Machine-learning estimates for possibly hypothetical materials (not simulated directly)

At the ML-hybrid DFT (HSE06) level, amorphous As57Al43 oxide (remark: a learned potential made the glass) shows an estimated energy gap including band tails of 4.75 eV.
According to ML-DFT (r2SCAN), non-crystalline Al2O3-SrO-SiO2 (38.8 mol% SrO and 11.9 mol% SiO2, balance Al2O3) (remark: a learned potential made the glass) has an estimated energy gap including band tails of 4.02 eV.
At the ML-hybrid DFT (HSE06) level, non-crystalline La2O3-SiO2-TiO2 (29.9 mol% La2O3 and 20.8 mol% TiO2, balance SiO2) (remark: a learned potential made the glass) shows an estimated energy gap including band tails of 4.96 eV.
According to ML-r²SCAN+D3, non-crystalline Se37Si31As22Sb10 (remark: a learned potential made the glass) has an estimated electronic gap not counting tail states of 1.62 eV.
At the ML-r²SCAN+D3 level, amorphous As13Sb18Si48Te21 (remark: a learned potential made the glass) shows an estimated electronic gap not counting tail states of 1.23 eV.
At the ML-DFT (r2SCAN) level, non-crystalline SiO2-MgO-Al2O3 (34.3 mol% MgO and 10.5 mol% Al2O3, balance SiO2) (remark: a learned potential made the glass) shows an estimated energy gap including band tails of 4.32 eV.
At the ML-DFT (r2SCAN) level, non-crystalline Y2O3-doped SiO2 (7 mol% Y2O3) (remark: a learned potential made the glass) shows an estimated energy gap including band tails of 4.94 eV.
According to ML-r²SCAN+D3, non-crystalline Se56Ge33As11 (remark: a learned potential made the glass) has an estimated electronic gap not counting tail states of 1.56 eV.
According to ML-DFT (r2SCAN), non-crystalline Al0.67Si0.33OxNy (N/(N+O) = 0.4) (remark: a learned potential made the glass) has an estimated energy gap including band tails of 3.22 eV.
At the ML-hybrid DFT (HSE06) level, non-crystalline Te61Ga29Se10 (remark: a learned potential made the glass) shows an estimated electronic gap not counting tail states of 1.47 eV.
At the ML-r²SCAN+D3 level, non-crystalline As47Ge20Se19Te14 (remark: a learned potential made the glass) shows an estimated electronic gap not counting tail states of 1.25 eV.
At the ML-DFT (r2SCAN) level, amorphous Si41Sc33Al17Ta9 oxide (remark: a learned potential made the glass) shows an estimated energy gap including band tails of 4.16 eV.
According to ML-hybrid DFT (HSE06), non-crystalline Al2O3-SiO2-SrO-TiO2 (29.9 mol% SiO2, 27.3 mol% SrO and 13 mol% TiO2, balance Al2O3) (remark: a learned potential made the glass) has an estimated energy gap including band tails of 4.86 eV.
According to ML-DFT (r2SCAN), non-crystalline Si0.66Ti0.24Sc0.1OxNy (N/(N+O) = 0.15) (remark: a learned potential made the glass) has an estimated energy gap including band tails of 2.41 eV.
According to ML-hybrid DFT (HSE06), non-crystalline Ga41Ge34S25 (remark: a learned potential made the glass) has an estimated electronic gap not counting tail states of 1.93 eV.
At the ML-r²SCAN+D3 level, non-crystalline Ge41Se31Te17Sb11 (remark: a learned potential made the glass) shows an estimated electronic gap not counting tail states of 1.17 eV.
According to ML-DFT (r2SCAN), non-crystalline Si0.76Sr0.16Ti0.08OxNy (N/(N+O) = 0.07) (remark: a learned potential made the glass) has an estimated energy gap including band tails of 2.83 eV.
At the ML-hybrid DFT (HSE06) level, non-crystalline S90Se6Ge4 (remark: a learned potential made the glass) shows an estimated electronic gap not counting tail states of 3.23 eV.
According to ML-r²SCAN+D3, non-crystalline Te68Al25Ge7 (remark: a learned potential made the glass) has an estimated electronic gap not counting tail states of 1.18 eV.
According to ML-hybrid DFT (HSE06), non-crystalline Ge0.76Al0.24OxNy (N/(N+O) = 0.14) (remark: a learned potential made the glass) has an estimated energy gap including band tails of 3.94 eV.
According to ML-r²SCAN+D3, non-crystalline Se69As14Ga9Ge8 (remark: a learned potential made the glass) has an estimated electronic gap not counting tail states of 1.60 eV.
According to ML-hybrid DFT (HSE06), amorphous As65Ti35 oxide (remark: a learned potential made the glass) has an estimated energy gap including band tails of 4.26 eV.
At the ML-hybrid DFT (HSE06) level, non-crystalline Se48Si18S18As16 (remark: a learned potential made the glass) shows an estimated electronic gap not counting tail states of 2.73 eV.
At the ML-hybrid DFT (HSE06) level, non-crystalline S58Ge25Te17 (remark: a learned potential made the glass) shows an estimated electronic gap not counting tail states of 2.42 eV.
According to ML-DFT (r2SCAN), amorphous Si46Hf43Al11 oxynitride with 9% N (remark: a learned potential made the glass) has an estimated energy gap including band tails of 3.71 eV.
According to ML-hybrid DFT (HSE06), non-crystalline As25Se25Ge24Si19Sb7 (remark: a learned potential made the glass) has an estimated electronic gap not counting tail states of 1.67 eV.
At the ML-DFT (r2SCAN) level, non-crystalline Al0.59Si0.41OxNy (N/(N+O) = 0.38) (remark: a learned potential made the glass) shows an estimated energy gap including band tails of 3.32 eV.
At the ML-DFT (r2SCAN) level, amorphous Al78Sb22 oxide (remark: a learned potential made the glass) shows an estimated energy gap including band tails of 3.32 eV.
According to ML-DFT (r2SCAN), non-crystalline Si0.77Sr0.19Zr0.04OxNy (N/(N+O) = 0.3) (remark: a learned potential made the glass) has an estimated energy gap including band tails of 3.08 eV.
At the ML-DFT (r2SCAN) level, non-crystalline Si0.75Sr0.13Al0.12OxNy (N/(N+O) = 0.12) (remark: a learned potential made the glass) shows an estimated energy gap including band tails of 3.87 eV.
At the ML-hybrid DFT (HSE06) level, non-crystalline Te52Se24Si19As5 (remark: a learned potential made the glass) shows an estimated electronic gap not counting tail states of 1.74 eV.
According to ML-hybrid DFT (HSE06), non-crystalline S76Ni24 (remark: a learned potential made the glass) has an estimated electronic gap not counting tail states of 2.48 eV.